Estimates for ideal, clean interfaces

P63/mmc Os(0001) on P21/m HfS3(001) / ML-estimated r²SCAN+rVV10 (remark: this method failed a lab check: work of separation) / work of separation per unit area 1.52 J m⁻²
ZnTe (111)B/AlSb (111)B junction / ML-estimated r²SCAN+rVV10 / work of separation per unit area 0.82 J m⁻²
GaP (110)/CaCN2 (11-20) junction / ML-estimated r²SCAN+rVV10 / work of separation per unit area 0.77 J m⁻²
Cu (111)–Al-terminated AlB2 (0001) interface / ML-estimated r²SCAN+rVV10 (remark: this method has passed no lab check, and failed one on pairs that react) / interface separation energy 3.26 J m⁻²
IrO2 (110)/PrMg2 (100) junction / ML-estimated r²SCAN+rVV10 / work of separation per unit area 5.16 J m⁻²
AuSn4 (001)/Al (110) junction / ML-estimated r²SCAN+rVV10 / work of separation per unit area 1.22 J m⁻²
Au (111)/RbLuS2 (0001) junction / ML-estimated r²SCAN+rVV10 (remark: this method failed a lab check: work of separation) / work of separation per unit area 0.42 J m⁻²
Nb5N6 (10-12)/LuPd (100) junction / ML-estimated r²SCAN+rVV10 / work of separation per unit area 3.44 J m⁻²
I4/m Hf5Te4(110) on P42/mnm MnO2(100) / ML-estimated r²SCAN+rVV10 (remark: this method failed a lab check: work of separation) / work of separation per unit area 1.88 J m⁻²
YbHg (110)/ScAlO3 (001) junction / ML-estimated r²SCAN+rVV10 (remark: this method failed a lab check: work of separation) / work of separation per unit area 1.68 J m⁻²
P63/mmc Cd(10-10) on R-3m Y2C(10-14) / ML-estimated r²SCAN+rVV10 / work of separation per unit area 1.84 J m⁻²
Ag (111)–W5Si3 (101) interface / ML-estimated r²SCAN+rVV10 (remark: this method has passed no lab check, and failed one on pairs that react) / interface separation energy 2.54 J m⁻²
P42/mnm V8N(110) on Pm-3m FeCo(110) / ML-estimated r²SCAN+rVV10 / work of separation per unit area 5.07 J m⁻²
PdGe (011)/Yb (100) junction / ML-estimated r²SCAN+rVV10 / work of separation per unit area 2.6 J m⁻²
Pm-3m LaZn(111) on P41212 Ti5Si4(100) / ML-estimated r²SCAN+rVV10 / work of separation per unit area 2.86 J m⁻²
I4/mmm Ba2ZrS4(001) on Fm-3m KI(100) / ML-estimated r²SCAN+rVV10 / work of separation per unit area 0.54 J m⁻²